Compound & Space group & System & Method & Remark & Result \\
\hline
ZrYGe$_2$ & Pbcm, #57 & - & ML-r2SCAN+rVV10 & - & bulk modulus 108 GPa \\
WRe$_6$VZr$_2$Y$_2$ & P4/mbm, #127 & (201) face & ML-r²SCAN & - & surface energy 2.6 J/m² \\
glassy Y$_{0.45}$Zr$_{0.42}$Ta$_{0.13}$O$_{1.84}$ & - & - & ML-r2SCAN+rVV10 & a learned potential made the glass & Young's modulus 124 GPa \\
rhombohedral MoS$_2$(0001)/tetragonal Sr$_2$ZnN$_2$(001) junction & - & - & ML-r2SCAN+rVV10 with HSE06 band edges & - & valence offset (film less substrate) -0.6 eV \\
Cs2Rb4HfZr2As6 & Ibam & Rb on As's site & ML-r2SCAN with HSE06 band edges & further charges may be stable & transition level above valence band (+1/0) 1.0 eV \\
film of V$_4$As$_3$ on InAlAs$_2$(110) & - & - & ML-r2SCAN with HSE06 band edges & this method failed a lab check & electron barrier 0.6 eV \\
Sn$_2$NiCa & Cmcm, #63 & - & ML-PBEsol & - & shear modulus 32 GPa \\
AuCu$_2$Sb & Fm$\bar{3}$m, #225 & (100) face & ML-r2SCAN+rVV10 & - & surface energy 0.7 J/m² \\
FeK$_3$F$_6$ & Fm$\bar{3}$m, #225 & - & ML-HSE06 & - & electronic permittivity 2.0 \\
Zn$_4$H$_{17}$P$_9$O$_{23}$ & P1, #1 & - & ML-r2SCAN+U+rVV10 & - & bulk modulus 23 GPa \\
PdGe$_4$ & P4/nbm, #125 & - & ML-r2SCAN+rVV10 & - & energy of formation 0.0 eV per atom \\
crystalline Al$_3$Ca in contact with HfO$_2$ & - & - & ML-r²SCAN & a learned potential made the glass; this method failed a lab check & effective work function 3.3 eV \\